Rough figures, taken from calculations and perturbed at random.

Note that the approximate r2SCAN vacancy formation energy E_f for migration of the Ge_Ir–Vac_Ir pair in Ir is 1.64 eV.
The approximate r2SCAN value of the metastable (2+/+) CTL above the VBM for N_O–Al_Sn in rutile SnO2 (P42/mnm, No. 136) is about 0.6 eV.
Next is the tin dopant replacing silicon at site 3 of atomic plane 3 (coordinated by 4 Si) at the interface between silicon and amorphous Ni0.50Si0.50, sample 4, where approximate r2SCAN (VASP, relaxed, k points: 4, spin orbit: False) puts the electron injection barrier shift at -0.09 eV.
As for migration of the S_O–Vac_O pair in θ-Al2O3 (+2 charge state), the highest transition-state energy among solute hops with approximate r2SCAN comes out at about 1.36 eV.
The approximate HSE06 result for the dopant energy in bulk Al0.25Ga0.75As relative to bulk GaAs of C in place of As at the interface of Al0.25Ga0.75As on GaAs(001) (1.56×10¹⁴ per cm²) is about -0.01 eV.
The approximate r2SCAN (VASP, relaxed) functional places the E_seg (bulk → site) for the selenium dopant replacing silicon at site 1 of atomic plane 2 (coordinated by 4 Si) at the interface between silicon and amorphous Ti0.50Si0.50, sample 1 at -1.5 eV.
The approximate r2SCAN number for the 3D migration energy Em (upper bound) of P hopping between interstitial positions in wurtzite BeO (+5 charge state) (remark: In r2SCAN another form that isn't compact lies up to 0.1 eV below the one that the barrier counts from) is about 3.7 eV.
System: F on O's site next to Zr on Sc's site in cubic Sc2O3 (Ia-3); functional: approximate r2SCAN; lowest calculated energy vs. the NN pair (charge +2, separation 3.9 Å): about -0.2 eV.
Result for migration of the Cr_Ag–Vac_Ag pair in Ag, approximate r2SCAN level, vacancy formation energy E_f: 0.66 eV.
